Approximate values: calculated results with some random noise added.

If approximate HSE06 is used for the boron-oxygen pair (B_Si–O_i) in zincblende SiGe (ordered alloy phase) (remark: at or just beyond a band edge in HSE06), the resulting Ec − ε(−1/+1) is 0.88 eV.
Going by approximate HSE06, the Ec − ε(−4/−2) for Ba on Hf's site next to Ca on Hf's site in monoclinic HfO2 (P21/c) (remark: the host may rearrange around Ba_Hf–Ca_Hf(-2)) should be 3.82 eV.
In approximate HSE06, the Ec − ε(+2/+4) associated with the fluorine-nitrogen pair (F_O–N_O) in MgO (remark: F_O–N_O(+4) may not be converged) is 6.6 eV.
The Ec − ε(0/+1) for a substitutional silicon impurity at the hafnium site in m-HfO2, according to approximate HSE06, is 4.68 eV.
For the carbon-hafnium pair (C_O–Hf_Al) in α-Al2O3 (R-3c, No. 167), we find the approximate HSE06 Ec − ε(+2/+3) to be about 5.83 eV.
System: the nitrogen-vacancy pair (N_O–V_Zn) in monoclinic InGaZnO4 (P2/m, No. 10, ordered alloy phase) (remark: the host may rearrange around N_O–v_Zn(+5); N_O–v_Zn(+5) may not be converged; N_O–v_Zn(+3) can rearrange into a lower defect; the host may rearrange around N_O–v_Zn(+3); N_O–v_Zn can rearrange into a lower defect); functional: approximate HSE06; Ec − ε(+3/+5): about 2.81 eV.
We consider the aluminum-gallium pair (Al_Ga–Ga_i) in monoclinic Ga2O3, for which the approximate HSE06 Ec − ε(+1/+3) is about 0.99 eV.
Result for the silicon-vacancy pair (Si_B–V_B) in c-BN, approximate HSE06 level, Ec − ε(0/+1): 4.50 eV.
